Estimated by a model fitted to DFT

According to surrogate r²SCAN, vacancy-assisted diffusion of substitutional Br on O sites in hexagonal lanthanum oxide (P-3m1) (triply positive) has a migration barrier of 1.69 eV.
According to ML-predicted r²SCAN, diffusion of interstitial Ta in θ-alumina (C2/m) (triply positive) has a migration barrier of 1.62 eV.
At the surrogate HSE level, Sr on Zn's site next to interstitial K in wurtzite ZnO (P63mc) shows a complex binding energy (> 0 is attractive) for Sr(Zn)^0 + K(i)^+ ⇌ (Sr(Zn)–K(i))^+ of 0.07 eV.
At the ML-predicted r²SCAN level, diffusion of interstitial Sn in zincblende zinc sulfide (F-43m) (net charge +4) shows a migration barrier of 1.9 eV.
At the ML-estimated HSE level, a nearest-neighbor Sn(Al)–Li(Al) pair in 2H-aluminum nitride (remark: shallow levels aren't counted) shows a (2+/+) defect level above the top of the valence band of 0 eV.
At the surrogate HSE level, Nb on Y's site next to Nb on Y's site in cubic Y2O3 (Ia-3) (remark: shallow levels aren't counted) shows a (4+/3+) defect level above the top of the valence band of 3.02 eV.
According to surrogate HSE, a nearest-neighbor N(i)–Li(i) pair in m-hafnium oxide has a complex binding energy (> 0 is attractive) for Fermi level at the host's own trapped hole's level of -0.15 eV.
At the ML-HSE level, a nearest-neighbor H(i)–Fe(Be) pair in alpha-beryllium oxide shows a complex binding energy (> 0 is attractive) for Fe(Be)^- + H(i)^- ⇌ (Fe(Be)–H(i))^2- of 0.13 eV.
At the ML-predicted HSE level, a nearest-neighbor N(i)–Zr(Si) pair in α-quartz silica (P3_221) shows a complex binding energy (> 0 is attractive) for Zr(Si)^0 + N(i)^2+ ⇌ (Zr(Si)–N(i))^2+ of 0.59 eV.
At the ML-estimated HSE level, a nearest-neighbor C(N)–Ag(B) pair in hexagonal boron nitride shows a complex binding energy (> 0 is attractive) for Ag(B)^- + C(N)^0 ⇌ (Ag(B)–C(N))^- of 1.66 eV.
At the ML-r²SCAN level, diffusion of interstitial Sc in diamond-cubic carbon (Fd-3m) (singly positive) shows a migration barrier of 2.55 eV.
According to ML-HSE, a pair made of a vanadium interstitial defect and La at the Zr position in monoclinic zirconia has a complex binding energy (> 0 is attractive) for La(Zr)^- + vanadium(i)^- ⇌ (La(Zr)–vanadium(i))^2- of 0.18 eV.
At the ML-predicted HSE level, a nearest-neighbor V(O)–Ge(Sn) pair in rutile tin dioxide shows a complex binding energy (> 0 is attractive) for neutral defects of 0.4 eV.
According to ML-estimated HSE, Si on As's site next to interstitial Na in zinc-blende GaAs (F-43m) has a complex binding energy (> 0 is attractive) for Si(As)^- + Na(i)^+ ⇌ (Si(As)–Na(i))^0 of 0.38 eV.
According to surrogate HSE, a nearest-neighbor Si(C)–Ga(C) pair in 4H-silicon carbide has a complex binding energy (> 0 is attractive) for Ga(C)^+ + Si(C)^0 ⇌ (Ga(C)–Si(C))^+ of 0.93 eV.
According to surrogate HSE, a nearest-neighbor Mg(Al)–In(La) pair in rhombohedral lanthanum aluminate (remark: shallow levels aren't counted) has a (2+/+) defect level above the top of the valence band of 0.05 eV.
According to ML-HSE, Mg on Ge's site next to Y on Ge's site in α-quartz GeO2 (P3121) (remark: shallow levels aren't counted) has a (2-/3-) defect level above the top of the valence band of 4.36 eV.
At the ML-estimated HSE level, a nearest-neighbor La(Ga)–Ge(Ga) pair in monoclinic gallium oxide shows a complex binding energy (> 0 is attractive) for Ge(Ga)^+ + La(Ga)^+ ⇌ (Ge(Ga)–La(Ga))^2+ of -0.14 eV.
According to estimated HSE, a nearest-neighbor V(Si)–Bi(Si) pair in zincblende SiGe (F-43m) (ordered alloy) (remark: shallow levels aren't counted) has a (-/2-) defect level above the top of the valence band of 0.84 eV.
According to surrogate r²SCAN, Hf migration by the vacancy mechanism in Si (Fd-3m) (diamond-cubic, on Si's site, paired with a vacancy of Si, charge -1) has a migration barrier of 2.22 eV.
At the ML-estimated HSE level, Lu on In's site next to a vacancy of In in zinc-blende InP (F-43m) shows a complex binding energy (> 0 is attractive) for Lu(In)^0 + V(In)^2- ⇌ (Lu(In)–V(In))^2- of 0.16 eV.
At the ML-predicted HSE level, a nearest-neighbor N(i)–In(Sc) pair in cubic scandium oxide (Ia-3) shows a complex binding energy (> 0 is attractive) for In(Sc)^0 + N(i)^2- ⇌ (In(Sc)–N(i))^2- of 0.16 eV.
According to ML-estimated HSE, a nearest-neighbor Re(Ti)–Hf(Ti) pair in rutile titanium dioxide (P4_2/mnm) has a complex binding energy (> 0 is attractive) for Hf(Ti)^0 + Re(Ti)^3+ ⇌ (Hf(Ti)–Re(Ti))^3+ of 0.05 eV.
At the estimated r²SCAN level, diffusion of interstitial C in β-silicon nitride (P6_3/m) (net charge 0) shows a migration barrier of 1.23 eV.